Neural-network predictions for real and hypothetical materials:

* tetragonal GeNi$_{9}$Ga$_{2}$ (I4$_{1}$/amd, tetragonal): ML-r2SCAN meta-GGA daylight through a 10 nm film 22.3 %